{"formula": "Na0.5K0.5NbO3/LaGaO3 heterostructure grown on AgNbO3(001)", "xc": "an ML model of a dielectric-dependent hybrid + SOC", "remark": "this method failed a lab check", "valence band lineup (K0.5Na0.5NbO3 measured from LaGaO3) [eV]": 0.07}
{"formula": "Cs2PdSb2", "sg": "No. 62", "xc": "ML-DFT-HSE06", "estimated electronic band gap [eV]": 1.29}
{"formula": "trigonal Ag2BaS2(10-11)/cubic NaBr(100)", "xc": "ML-r2SCAN+rVV10 with HSE06 band edges", "valence band lineup (Ag2BaS2 measured from NaBr) [eV]": 2.06}
{"formula": "Gd in contact with Cd2SeTe(110)", "xc": "ML-DFT-r2SCAN", "specific interfacial energy [J/m²]": -2.85}